{"compound": "Na2NiS2", "space_group": "Cmc21", "method": "ML-r²SCAN", "CBM effective mass [m₀]": 0.97}
{"compound": "β-gallia-structured Ga2O3(010) covered by Tl(0001)", "method": "ML-r²SCAN+rVV10 with HSE06 band edges", "n-SBH [eV]": 1.15}
{"compound": "Zr7C6", "space_group": "No. 148", "method": "ML-r²SCAN", "rigidity modulus [GPa]": 151}
{"compound": "Bi2MgTe4", "space_group": "R-3m", "method": "ML-rev-vdW-DF2", "estimated bandgap [eV]": 0.58}
{"compound": "monoclinic Ta6S(10-1)/tetragonal AuI(001) Schottky contact", "method": "ML-r²SCAN+rVV10 with HSE06 band edges", "remark": "this method failed a lab check", "n-SBH [eV]": 1.64}
{"compound": "crystalline ZrAlC2 on amorphous Al2O3", "method": "ML-r²SCAN", "remark": "a learned potential made the glass", "work of separation W_sep without relaxation [J/m^2]": 2.93}
{"compound": "ZrCs2F6", "space_group": "No. 164", "method": "ML-r²SCAN0", "high-frequency dielectric constant": 2.13}
{"compound": "Zn4Co2Zr3", "space_group": "No. 164", "method": "ML-r²SCAN", "ΔHf [eV/atom]": -0.22}
{"compound": "C15H10ClFO2Se", "space_group": "No. 2", "method": "ML-r²SCAN+rVV10", "effective mass of a hole (m*h) [m₀]": 7.8}
{"compound": "Ra2MnTeO6", "space_group": "P21/c", "method": "ML-r²SCAN", "rigidity modulus [GPa]": 56}
{"compound": "amorphous Co41Fe27Sc19Nb13 (at.%)", "method": "ML-r²SCAN", "remark": "a learned potential made the glass", "mass density (ρ) [g cm⁻³]": 7.00}
{"compound": "NpAc2Rb3S6", "space_group": "No. 12", "method": "ML-r²SCAN+rVV10", "bulk modulus B [GPa]": 40.2}